monoclinic NpCa₂TlBr₈ (space group P2/m) by ML-r²SCAN+rVV10 → hole mass 15.9 m_e
Nd2TiO5 (space group Cmc21) by ML-r²SCAN → electronic permittivity 4.07
CuZn(110) coating on anti-anatase-structured Mo₂N(101) by ML-r²SCAN+rVV10 (remark: this method failed a lab check) → work of separation 2.73 J/m²
amorphous Si₀.₇P₀.₃O₂.₁₅/single-layer MoTe₂ by ML-r²SCAN with hybrid band edges (remark: a learned potential made the glass; this method failed a lab check) → electron barrier 2.26 eV